Calculated results with some random noise added

{"formula": "alpha-aluminum(III) oxide", "case": "interstitial H neighboring interstitial H", "xc": "approximate hybrid DFT (HSE06)", "charge-state transition level (0/2−) referenced to the VBM [eV]": 6.55}